The reference value for the ML-estimated energy gap of K2MoSe4 is 1.8 electronvolts.

The ML-estimated band gap energy of PCdAgS3 takes the value 2.5 eV.

Note that the room-temperature ML-estimated band gap of Cd0.05Hg1.95P3Cl is 1.75 eV.

It is well established that the ML-estimated band gap of Pt0.96Ni0.04S2 is 0.86 eV.

Meanwhile, the ML-estimated band gap of BaSm2S0.4Te3.6 is 1.6 electron-volts.

pretty sure the ML-estimated band gap of In0.14Ga0.86Sb0.72As0.28 (F-43m, cubic) is 0.36 electronvolts

LiY(Te2O5)2 is associated with an ML-estimated band gap of 4.01 electron volts.

Here we consider Mn0.65Si1.0379Ge0.0321Bi1.99Te5, which has an ML-estimated band gap energy of 0.16 electron volts.